Estimated by a model fitted to DFT

diamond (C), N at a C site next to O at a C site; ML-HSE06; binding energy (positive if they attract) (N_C(0) + O_C(-1) → N_C–O_C(-1)) 4.43 eV
monoclinic HfO2, Nb_Hf-Nb_Hf pair; ML-HSE06; binding energy of the -1 complex 0.2 eV
4H-SiC, one Ga atom in place of a host Si atom immediately neighbouring the Be_C substitutional defect; surrogate HSE06; binding energy (attraction positive) for Be_C(-1) + Ga_Si(-1) → Be_C–Ga_Si(-2) -0.24 eV
InGaZnO4 [P2/m], Zr_Ga substitutional defect as a nearest neighbour of Zr at a site normally held by Ga, an ordered alloy; ML-estimated HSE06; binding energy (positive if they attract) (Zr_Ga(+1) + Zr_Ga(+1) → Zr_Ga–Zr_Ga(+2)) -0.1 eV
diamond cubic Si [Fd-3m], first-neighbour pair formed by the V_Si defect and the Mn interstitial; surrogate HSE06; energy gain upon v_Si(-1) + Mn_i(0) → v_Si–Mn_i(-1) 2.93 eV
HfZrO4 [Pc], Na_Hf-Y_Hf complex, an ordered alloy; ML-predicted HSE06; association energy for Na_Hf(-3) + Y_Hf(-1) → Na_Hf–Y_Hf(-4) -0.43 eV
wurtzite AlN, complex of a single In atom replacing Al and the Ge-on-Al substitution at nearest-neighbour separation; ML-estimated HSE06; binding energy evaluated at the conduction band's bottom 0.17 eV
bixbyite In2O3, W on In's site next to interstitial Li; ML-estimated HSE06; binding energy with the Fermi level at mid-gap -0.97 eV
theta-Al2O3, Si on Al's site next to Sn on Al's site; surrogate HSE06; binding energy (positive if they attract) (Fermi level at the valence band's top) -0.48 eV
α-quartz SiO2, vanadium at an interstitial site paired with a Ga atom occupying a Si lattice site; ML-estimated HSE06 hybrid DFT; E_bind (positive = bound) for Ga(Si)′ + vanadium(i)^•• → (Ga(Si)-vanadium(i))^• 2.84 eV
β-Si3N4, Ta on Si's site next to interstitial H; surrogate HSE06; E_B (neutral) 3.05 eV
baddeleyite (ZrO2), Zr vacancy as a nearest neighbour of a single Y atom replacing Zr; ML-estimated HSE06; binding energy (positive if they attract) (Y_Zr(-1) + v_Zr(-2) → Y_Zr–v_Zr(-3)) 0.07 eV